Rough figures, taken from calculations and perturbed at random.

Question: For the AlAs₁₋ₓSbₓ (x = 0.625)/InAs₁₋ₓSbₓ (x = 0.4375) heterojunction grown on GaSb(001) (remark: a layer has next to no gap), what is the VBO (AlAs₀.₃₇₅Sb₀.₆₂₅ − InAs₀.₅₆₂₅Sb₀.₄₃₇₅) in approximate HSE06+SOC? Answer: -0.48 eV.
Next is CaSn0.25Ti0.75O3/KNbO3 on GdScO3(001), where approximate dielectric-dependent hybrid+SOC puts the VBO (CaSn₀.₂₅Ti₀.₇₅O₃ − KNbO₃) at about -0.1 eV.
Approximate dielectric-dependent hybrid+SOC VBO (β-Al₀.₅Ga₁.₅O₃ − β-Al₁.₂₅In₀.₂₅Ga₀.₅O₃) for β-Al0.5Ga1.5O3/β-Al1.25In0.25Ga0.5O3 on β-Al0.5Ga1.5O3(−201) (remark: this method failed a lab check: barrier for holes): about 0.0 eV.
With approximate HSE06+SOC, the VBO (In₀.₁₂₅Al₀.₂₅Ga₀.₆₂₅Sb − InAs₀.₇₅Sb₀.₂₅) for the In₀.₁₂₅Al₀.₂₅Ga₀.₆₂₅Sb/InAs₁₋ₓSbₓ (x = 0.25) heterojunction grown on GaSb(001) is 0.26 eV.
Within the approximate HSE06+SOC approximation, the VBO (Cd₀.₉₃₇₅Mg₀.₀₆₂₅Se − InAs) for the CdₓMg₁₋ₓSe (x = 0.9375)/InAs heterojunction grown on InAs(110) takes the value -0.87 eV.
The VBO (GaAs₀.₀₆₂₅Sb₀.₉₃₇₅ − AlAs₀.₀₆₂₅Sb₀.₉₃₇₅) that approximate HSE06+SOC assigns to the GaAs₁₋ₓSbₓ (x = 0.9375)/AlAs₁₋ₓSbₓ (x = 0.9375) heterojunction grown on GaSb(001) is 0.30 eV.
The VBO (Al₀.₁₈₇₅Ga₀.₈₁₂₅N − In₀.₀₆₂₅Al₀.₉₃₇₅N) that approximate HSE06+SOC assigns to the AlₓGa₁₋ₓN (x = 0.1875)/InₓAl₁₋ₓN (x = 0.0625) heterojunction grown on GaN(0001) (remark: this method failed a lab check: barrier for holes) is 0.39 eV.
At the approximate HSE06+SOC level, the VBO (Hg₀.₁₂₅Zn₀.₈₇₅Te − ZnTe) for the HgₓZn₁₋ₓTe (x = 0.125)/ZnTe heterojunction grown on ZnTe(001) is 0.11 eV.
For the VBO (ZnSe₀.₆₂₅Te₀.₃₇₅ − Zn₀.₄₃₇₅Cd₀.₁₈₇₅Mg₀.₃₇₅Se₀.₇₅Te₀.₂₅) of the ZnSe₁₋ₓTeₓ (x = 0.375)/Zn₀.₄₃₇₅Cd₀.₁₈₇₅Mg₀.₃₇₅Se₀.₇₅Te₀.₂₅ heterojunction grown on InP(001), approximate HSE06+SOC yields about 0.30 eV.
What does approximate HSE06+SOC give for the VBO (In₀.₃₁₂₅Ga₀.₆₈₇₅As₀.₇₅P₀.₂₅ − Ge) of the In₀.₃₁₂₅Ga₀.₆₈₇₅As₀.₇₅P₀.₂₅/Ge heterojunction grown on GaAs(110)? about -0.76 eV.
The VBO (Hg₀.₀₆₂₅Zn₀.₉₃₇₅Se₀.₀₆₂₅Te₀.₉₃₇₅ − CdSe) obtained with approximate HSE06+SOC for the Hg₀.₀₆₂₅Zn₀.₉₃₇₅Se₀.₀₆₂₅Te₀.₉₃₇₅/CdSe heterojunction grown on InP(110) is about 0.87 eV.
For the AlAs₁₋ₓPₓ (x = 0.5625)/AlAs₁₋ₓPₓ (x = 0.3125) heterojunction grown on GaAs(001), the VBO (AlAs₀.₄₃₇₅P₀.₅₆₂₅ − AlAs₀.₆₈₇₅P₀.₃₁₂₅) at the approximate HSE06+SOC level of theory is about -0.02 eV.
With exchange and correlation described by approximate HSE06+SOC, the VBO (GaAs − AlAs₀.₇₅Sb₀.₂₅) for the GaAs/AlAs₁₋ₓSbₓ (x = 0.25) heterojunction grown on GaAs(001) is -0.04 eV.
For the CdS/MgSe heterojunction grown on InP(110), approximate HSE06+SOC gives the VBO (CdS − MgSe) as 0.42 eV.
The value we adopt for the approximate HSE06+SOC VBO (GaAs − GaAs₀.₈₁₂₅Sb₀.₁₈₇₅) of the GaAs/GaAs₁₋ₓSbₓ (x = 0.1875) heterojunction grown on GaAs(110) is -0.2 eV.
Method: approximate dielectric-dependent hybrid+SOC; property: VBO (La₀.₅Bi₀.₅InO₃ − PbZrO₃); structure: the LaₓBi₁₋ₓInO₃ (x = 0.5)/PbZrO₃ heterojunction grown on La₀.₅Bi₀.₅InO₃(001); value: -0.1 eV.
